Sr₂AsO₃V (Pnma) by ML-HSE06 hybrid DFT → high-frequency polarizability α∞ 18 Å³ per formula unit
LaYNI₃ (I4̄2d) by ML-r²SCAN+rVV10 → predicted minimum vertical gap between the valence and conduction bands 2.6 eV
KCu₂Ba₃Rb₂Po₂Te₆ (Cmm2) by ML-r²SCAN+rVV10 → magnetic moment 0.00 μB per atom
Mo (110)/MnP-type PdSi (111) interface by ML-r²SCAN+rVV10 (remark: this method failed a lab check) → θc 80 °
AcTaMo₂Ir₂W₃ (C2/m) by ML-r2SCAN meta-GGA (remark: probably metallic, and in good metals electrons carry most of the heat) → minimum lattice thermal conductivity κ_min 0.70 W m⁻¹ K⁻¹
Zr₂₀NbGa₆Sb₇ (Pnnm) by ML-r2SCAN meta-GGA → width of the hyperbolic frequency range 0.00 eV
Na5MnN4 (Pmmn) by ML-r²SCAN with spin–orbit coupling → conduction-band spin splitting 0 meV
La₄₁In₉Cu₃BiRu₂ (C2/m) by ML-r2SCAN meta-GGA → maximum local moment m_max 0.13 μ_B
MgAlO(BO₃) (Pmc2₁), 300 K by ML-r2SCAN meta-GGA → thermal-conductivity-weighted median phonon group velocity 4.6 km s⁻¹
CaSn₃O₄ (P6̄2c) by ML-r2SCAN meta-GGA → m*_DOS,h 1.8 m₀
RbCaMnBr₅ (C2/c) by ML-r²SCAN+U → DOS effective mass md* of the conduction band 0.4 m₀
LaPt₃Al₂ (Cmcm) by ML-r2SCAN meta-GGA → resistivity–mean free path product along the worst axis 24 ×10⁻¹⁶ Ω m²